{"formula": "a-Ge25As14Se61 (at.%)", "xc": "ML-r²SCAN+D3", "remark": "a learned potential made the glass", "estimated band gap E_g excluding band-tail states [eV]": 1.68}
{"formula": "a-Ge16Si12Se46S26 (at.%)", "xc": "ML-r²SCAN+D3", "remark": "a learned potential made the glass", "estimated band gap E_g excluding band-tail states [eV]": 2.05}
{"formula": "a-(SiO2)0.907(Sc2O3)0.093", "xc": "ML-HSE06 hybrid DFT", "remark": "a learned potential made the glass", "estimated band gap E_g including band-tail states [eV]": 5.84}
{"formula": "amorphous Sb69Al31 oxide", "xc": "ML-r2SCAN meta-GGA", "remark": "a learned potential made the glass", "estimated band gap E_g including band-tail states [eV]": 2.60}
{"formula": "amorphous Si59Ta38Ti3 oxynitride with 27% N", "xc": "ML-r2SCAN meta-GGA", "remark": "a learned potential made the glass", "estimated band gap E_g including band-tail states [eV]": 2.44}
{"formula": "a-Si11Sb13Te29Se47 (at.%)", "xc": "ML-HSE06 hybrid DFT", "remark": "a learned potential made the glass", "estimated band gap E_g excluding band-tail states [eV]": 1.72}
{"formula": "a-Si0.63La0.19Al0.18O1.388N0.284", "xc": "ML-HSE06 hybrid DFT", "remark": "a learned potential made the glass", "estimated band gap E_g including band-tail states [eV]": 4.70}
{"formula": "a-(SiO2)0.958(Al2O3)0.042", "xc": "ML-r2SCAN meta-GGA", "remark": "a learned potential made the glass", "estimated band gap E_g including band-tail states [eV]": 5.19}
{"formula": "amorphous As23Ge25Al12S40", "xc": "ML-r²SCAN+D3", "remark": "a learned potential made the glass", "estimated band gap E_g excluding band-tail states [eV]": 1.73}
{"formula": "amorphous Si48Al42Ti10 oxide", "xc": "ML-r2SCAN meta-GGA", "remark": "a learned potential made the glass", "estimated band gap E_g including band-tail states [eV]": 3.12}
{"formula": "a-(Sc2O3)0.544(Al2O3)0.211(SiO2)0.246", "xc": "ML-HSE06 hybrid DFT", "remark": "a learned potential made the glass", "estimated band gap E_g including band-tail states [eV]": 5.32}
{"formula": "amorphous Si61Ta31Ti8 oxide", "xc": "ML-HSE06 hybrid DFT", "remark": "a learned potential made the glass", "estimated band gap E_g including band-tail states [eV]": 5.01}
{"formula": "a-Si1Sb6S93 (at.%)", "xc": "ML-HSE06 hybrid DFT", "remark": "a learned potential made the glass", "estimated band gap E_g excluding band-tail states [eV]": 2.92}
{"formula": "a-Ge25Si7As30Te38 (at.%)", "xc": "ML-r²SCAN+D3", "remark": "a learned potential made the glass", "estimated band gap E_g excluding band-tail states [eV]": 1.08}
{"formula": "a-Al0.53Si0.38La0.09O0.935N0.503", "xc": "ML-r2SCAN meta-GGA", "remark": "a learned potential made the glass", "estimated band gap E_g including band-tail states [eV]": 3.18}
{"formula": "a-Ti0.68Si0.32O1.43N0.38", "xc": "ML-r2SCAN meta-GGA", "remark": "a learned potential made the glass", "estimated band gap E_g including band-tail states [eV]": 2.11}
{"formula": "a-As11Te89 (at.%)", "xc": "ML-r²SCAN+D3", "remark": "a learned potential made the glass", "estimated band gap E_g excluding band-tail states [eV]": 0.85}
{"formula": "amorphous F70Mg30 oxynitride with 29% N", "xc": "ML-r2SCAN meta-GGA", "remark": "a learned potential made the glass", "estimated band gap E_g including band-tail states [eV]": 2.73}
{"formula": "amorphous As95Sc5 oxynitride with 33% N", "xc": "ML-r2SCAN meta-GGA", "remark": "a learned potential made the glass", "estimated band gap E_g including band-tail states [eV]": 2.41}
{"formula": "a-Si0.96La0.04O1.644N0.224", "xc": "ML-HSE06 hybrid DFT", "remark": "a learned potential made the glass", "estimated band gap E_g including band-tail states [eV]": 4.95}
{"formula": "a-Mg0.55Si0.45O0.786N0.442", "xc": "ML-HSE06 hybrid DFT", "remark": "a learned potential made the glass", "estimated band gap E_g including band-tail states [eV]": 3.99}
{"formula": "a-Ge6Si18Se68S8 (at.%)", "xc": "ML-r²SCAN+D3", "remark": "a learned potential made the glass", "estimated band gap E_g excluding band-tail states [eV]": 1.98}
{"formula": "amorphous Ge38Sb16Si18Se28", "xc": "ML-r²SCAN+D3", "remark": "a learned potential made the glass", "estimated band gap E_g excluding band-tail states [eV]": 1.24}
{"formula": "a-(Ga2O3)0.51(La2O3)0.28(Ta2O5)0.21", "xc": "ML-HSE06 hybrid DFT", "remark": "a learned potential made the glass", "estimated band gap E_g including band-tail states [eV]": 4.90}
{"formula": "a-(SiO2)0.758(Nb2O5)0.242", "xc": "ML-HSE06 hybrid DFT", "remark": "a learned potential made the glass", "estimated band gap E_g including band-tail states [eV]": 4.81}
{"formula": "amorphous Sb39Si17Se21Te23", "xc": "ML-HSE06 hybrid DFT", "remark": "a learned potential made the glass", "estimated band gap E_g excluding band-tail states [eV]": 1.51}
{"formula": "a-(Ta2O5)0.504(SiO2)0.496", "xc": "ML-HSE06 hybrid DFT", "remark": "a learned potential made the glass", "estimated band gap E_g including band-tail states [eV]": 4.87}
{"formula": "a-Ge5Sb11Te70Se14 (at.%)", "xc": "ML-r²SCAN+D3", "remark": "a learned potential made the glass", "estimated band gap E_g excluding band-tail states [eV]": 0.93}
{"formula": "a-Ge8Sb19Se6S67 (at.%)", "xc": "ML-HSE06 hybrid DFT", "remark": "a learned potential made the glass", "estimated band gap E_g excluding band-tail states [eV]": 2.33}
{"formula": "Si0.6Sr0.31Ti0.09O1.52N0.11 glass", "xc": "ML-r2SCAN meta-GGA", "remark": "a learned potential made the glass", "estimated band gap E_g including band-tail states [eV]": 2.92}
{"formula": "amorphous Si37Sc32Al26Y5 oxide", "xc": "ML-r2SCAN meta-GGA", "remark": "a learned potential made the glass", "estimated band gap E_g including band-tail states [eV]": 4.31}
{"formula": "a-Sn26Si14As18O42 (at.%)", "xc": "ML-HSE06 hybrid DFT", "remark": "a learned potential made the glass", "estimated band gap E_g excluding band-tail states [eV]": 2.37}